Surrogate-model predictions (not first-principles results).

| Crystal | Symmetry | Functional | Bandwidth of hyperbolic dispersion [eV] |
|---|---|---|---|
| Ca-Co-Pd compound CaCoPd6 | Immm | ML-r2SCAN meta-GGA | 0.000 |